H8TiO6 in P6_3cm, at 300 K; ML-r²SCAN; isotope-pure lattice thermal conductivity (LTC): 2.47 W/(m·K)
Al6C3O2 in C2/m, O vacancy hopping, path: the easiest; ML-r2SCAN on a learned potential's paths; diffusion barrier: 2.59 eV